Estimates, from a fitted model

Right, the ML-estimated Debye temperature of Cd₂AgGa is 222 kelvins.
Right, the ML-estimated incompressibility of PbCaO₃ is 127 GPa.
Right, the ML-estimated index n of PbSe₂O₃ is 2.23.
Right, the ML-estimated maximum zone-centre phonon frequency of SePHO4 is 2000 cm-1.
Right, the ML-estimated hardness of Li₁₃P₄ is 3.67 GPa.
Right, the ML-estimated total thermal conductivity of InAg₃Cl₆ is 0.483 W/m·K.
Right, the ML-estimated Debye temperature of CaCo4P12 is 567 kelvins.
Right, the ML-estimated dielectric constant of Sr₄NdSn₂B₃S₁₄ is 13.8.
Right, the ML-estimated band-gap energy of La₂V₂ZnO₉ is 3.07 eV.
Right, the ML-estimated elastic constant C33 of K₃TmF₆ is 62 GPa.
Right, the ML-estimated formation enthalpy of ZrNi₄ is -0.43 eV/atom.
Right, the ML-estimated electrical resistivity of Nd0.62Ca4.38Ge4 is 134 μΩ cm.